# Approximate values from a learned model

| Compound | Symmetry | Case | Functional | Remark | Result |
|---|---|---|---|---|---|
| melt-quenched amorphous Ga$_{0.49}$Ta$_{0.36}$P$_{0.15}$ | - | - | ML-r2SCAN meta-GGA | a learned potential made the glass; the modulus is about 15% above a fully relaxed glass's | Young's modulus E 133 GPa |
| Mn3Cr2P5 | R-3m | (01-18) surface | ML-RPBE | - | RPBE-calculated hydrogen adsorption energy ΔE_H* -0.18 eV |
| glassy Pb$_{0.61}$Y$_{0.39}$O$_{1.195}$ | - | - | ML-r²SCAN+rVV10 | a learned potential made the glass | mass density ρ$_{m}$ 7.11 g cm⁻³ |
| amorphous Zr58Cu23Sr19 oxide | - | - | ML-r2SCAN meta-GGA | a learned potential made the glass | low-frequency dielectric constant 19.4 |